crystal; space group; system; functional; remark; result
AgLi3Rh2O6; C2/m; (001) surface; ML-r2SCAN; -; work function 3.81 eV
Al5 Mo2 Si1; No. 65; (010)-oriented surface; ML-PBEsol; -; work function 4.24 eV
B7 Co3 Ho3 Ir5 Ru1; No. 12; -; ML-r2SCAN; -; formation energy -0.65 eV per atom
Ag3 Au1 S2; No. 214; (100)-oriented surface, from the bulk band edges; ML-r2SCAN; -; ionization potential 5.39 eV
Ca1 O6 Si2 Zn1; No. 15; (110)-oriented surface, from the bulk band edges; ML-r2SCAN; -; ionization potential 7.85 eV
F8 Hg2 Pd1 Tl2; No. 12; -; ML-HSE06; -; electronic permittivity 3.17
Cu3 Fe1 O9 Rh4; No. 12; -; ML-r2SCAN; -; bulk modulus 174 GPa
O12 Pd6 Ta1; No. 148; -; ML-r2SCAN; without LO-TO splitting; highest zone-center phonon frequency 711 cm⁻¹
interface between YSn3 and ZnO(000-1); -; -; ML-r2SCAN with HSE06 band edges; this method failed a lab check; electron barrier 0.17 eV
Cl17 K3 Nb6 S1; No. 15; (100)-oriented surface; an ML model of the study of adsorption in HSE06+D4 (starting from r2SCAN+rVV10's structures); -; adsorption energy of H by HSE06+D4 0.49 eV
Nd4CuO7; Pmmn; -; ML-r2SCAN+rVV10; -; shear modulus 62 GPa
Ba2 Ca1 S4 Sr1; No. 8; -; ML-r2SCAN+rVV10; -; shear modulus 29.3 GPa
Ba2 Ga1 O1 P1; No. 11; -; ML-r2SCAN+rVV10; -; bulk modulus 41.3 GPa
interface between RuAl and AlSb(001); -; -; ML-r2SCAN; -; interface energy 0.77 J/m²
Ba2 O5 Y2; No. 62; -; ML-r2SCAN; -; shear modulus 38.4 GPa
Ag8 Ba2 S7; No. 31; -; ML-HSE06; -; predicted band gap 1.44 eV
crystalline Zr3CaN4 gate on a-SiO2; -; -; ML-r2SCAN; "a learned potential made the glass; this method failed a lab check"; effective work function 3.04 eV
interface between Er3Si5 and Ga2AsP(110); -; -; ML-r2SCAN; -; interface energy -0.07 J/m²
BaPt4Ga6; P-6m2; -; ML-r2SCAN; -; predicted band gap 0.00 eV
Ba3 F20 Mn2 Tl2 V3; No. 36; -; ML-HSE06; -; electronic permittivity 2.55
amorphous Ba/P-doped Al2O3 (12 cation % Ba and 7 cation % P); -; -; ML-r2SCAN with HSE06's shift; "a learned potential made the glass; this method failed a lab check"; predicted Tauc gap 5.89 eV
Cd1 Te2 Zn1; No. 122; Al_{Zn}, under the most favorable growth conditions for the defect; ML-r2SCAN+rVV10 with HSE06 band edges; further charges may be stable; formation energy with Fermi level in mid gap 0.02 eV
KNbO3/KTa0.75Sb0.25O3 heterojunction on LaScO3(001); -; -; an ML model of a dielectric-dependent hybrid+SOC; this method failed a lab check; hole barrier from the first layer into the second 0.39 eV
cubic SrPd2(100)/hexagonal InGaO3(0001); -; -; ML-r2SCAN+rVV10 with HSE06 band edges; this method failed a lab check; electron barrier -0.26 eV